{"compound": "Ba2Ni3H2PtO10", "space_group": "P-3", "method": "ML-r2SCAN+U", "remark": "without LO-TO splitting", "highest Γ-point phonon frequency [cm-1]": 2948}
{"compound": "C₂CeLu₄Sb", "space_group": "P3̄c1", "method": "ML-r2SCAN", "bulk elastic modulus [GPa]": 77}